## CsNaMnAs2O6 (P2_1)
ML-r²SCAN+U results
formation energy: -1.8 eV/atom

## Cs2YNb4BiO14 (Pmc21)
ML-r²SCAN results
formation energy: -2.8 eV/atom

## GdTi4InN4O3 (Pmmn)
ML-r²SCAN results
formation energy: -2.2 eV/atom

## Y3Sc7O14 (P1)
ML-r²SCAN results
formation energy: -3.7 eV/atom